Surrogate-model predictions

We ran ML-predicted r2SCAN+rVV10 on P6$_3$/mmc Ru$_2$B$_3$(10$\bar{1}$1) deposited on P6$_3$/mmc AlTi$_4$N$_3$(0001) and found that its work of interfacial separation is 5.77 J/m2.
When P$\bar{3}$m1 PtSe$_2$(0001) deposited on F$\bar{4}$3m BeSe(111)A is calculated with ML-predicted r2SCAN+rVV10 (remark: this method failed a lab check: work of separation), the work of interfacial separation is 0.49 J/m2.